Estimated by a model fitted to DFT

According to surrogate r2SCAN+rVV10, barium zinc fluoride (110) (Cmc2_1) covered by HoMg(100) (Pm-3m) (remark: this method failed a lab check: work of separation) has a work of separation W_sep of 2.78 J/m^2.
At the surrogate r2SCAN+rVV10 level, RbLuSe2(0001) (R-3m) covered by antimony telluride (0001) (R-3m) shows a work of separation W_sep of 0.31 J/m^2.
At the surrogate r2SCAN+rVV10 level, P4/mmm TiAlN2(110) [rock salt (100)] on P4/mmm MnPd(101) shows a work of separation W_sep of 1.83 J/m^2.
At the surrogate r2SCAN+rVV10 level, aluminum nitride (11-20) (P6_3mc) covered by tantalum diboride (0001) (P6/mmm) (remark: this method failed a lab check: work of separation) shows a work of separation W_sep of 2.66 J/m^2.
According to surrogate r2SCAN+rVV10, the lead fluoride (110)/iridium(001) interface (remark: this method failed a lab check: a work of adhesion's change between two substrates) has a work of separation W_sep of 0.83 J/m^2.
At the surrogate r2SCAN+rVV10 level, molybdenum diselenide (0001) (P6_3/mmc) covered by Ti2AlN(10-10) (P6_3/mmc) (remark: this method failed a lab check: work of separation) shows a work of separation W_sep of 0.66 J/m^2.
At the surrogate r2SCAN+rVV10 level, Zr5Te4(100) (I4/m) covered by Sb2Te(0001) (P-3m1) shows a work of separation W_sep of 0.41 J/m^2.
At the surrogate r2SCAN+rVV10 level, Cs2P3(001) (Fmmm) covered by hafnium(10-10) (P6_3/mmc) (remark: this method failed a lab check: work of separation) shows a work of separation W_sep of 1.2 J/m^2.
According to surrogate r2SCAN+rVV10, ZrW2(110) (Fd-3m) covered by Pd2B(101) (Pnnm) has a work of separation W_sep of 4.55 J/m^2.
At the surrogate r2SCAN+rVV10 level, BaAg5(0001) (P6/mmm) covered by AlTi4N3(0001) (P6_3/mmc) shows a work of separation W_sep of 3.11 J/m^2.
According to surrogate r2SCAN+rVV10, titanium diantimonide (110) (I4/mcm) covered by SrAg5(0001) (P6/mmm) has a work of separation W_sep of 1.92 J/m^2.
According to surrogate r2SCAN+rVV10, tungsten diselenide (0001) (P6_3/mmc) covered by silver tetrafluoroaurate (101) (I4/mcm) has a work of separation W_sep of 0.23 J/m^2.
According to surrogate r2SCAN+rVV10, rubidium calcium fluoride (110) (Pm-3m) covered by cobalt(10-10) (P6_3/mmc) (remark: this method failed a lab check: work of separation) has a work of separation W_sep of 0.67 J/m^2.
According to surrogate r2SCAN+rVV10, zirconia(100) (Pca2_1) covered by HoHg(100) (Pm-3m) (remark: this method failed a lab check: work of separation) has a work of separation W_sep of 2.87 J/m^2.
According to surrogate r2SCAN+rVV10, chromium(111) (Im-3m) covered by zirconium dihydride (101) (I4/mmm) has a work of separation W_sep of 2.56 J/m^2.
According to surrogate r2SCAN+rVV10, MgAu(110) (Pm-3m) covered by erbium(10-11) (P6_3/mmc) has a work of separation W_sep of 2.31 J/m^2.
According to surrogate r2SCAN+rVV10, the molybdenum monocarbide (10−10)/nickel(111) interface (remark: this method has passed no lab check, and failed one on pairs that react) has a work of separation W_sep of 4.78 J/m^2.
At the surrogate r2SCAN+rVV10 level, the molybdenum diboride (01−12)/gold(001) interface (remark: this method has passed no lab check, and failed one on pairs that react) shows a work of separation W_sep of 2.95 J/m^2.
According to surrogate r2SCAN+rVV10, Pnma NiSi(001) on P42/mnm CrO2(100) has a work of separation W_sep of 2.38 J/m^2.
At the surrogate r2SCAN+rVV10 level, C2/m TaAs2(20-1) on Fm-3m Ag(111) shows a work of separation W_sep of 1.81 J/m^2.
At the surrogate r2SCAN+rVV10 level, AlGaN2(100) (Pmc2_1) [wurtzite (11-20)] covered by magnesium aluminate (111) (Fd-3m) shows a work of separation W_sep of 2.19 J/m^2.
At the surrogate r2SCAN+rVV10 level, P63/mmc MnSb(10-10) on Pm-3n V3Sb(110) shows a work of separation W_sep of 3.63 J/m^2.
At the surrogate r2SCAN+rVV10 level, Fm-3m TaC(100) on I4/mcm Ta2Si(211) shows a work of separation W_sep of 2.93 J/m^2.
At the surrogate r2SCAN+rVV10 level, potassium triselenide (100) (Cmc2_1) covered by carbon(110) (Fd-3m) shows a work of separation W_sep of 1.35 J/m^2.